ML estimates for possibly hypothetical materials:

crystal	theory	remark	Young's modulus [GPa]
Zr-Mg-O glass (cation ratio Zr:Mg = 82:18)	ML-r²SCAN+rVV10	a learned potential made the glass	139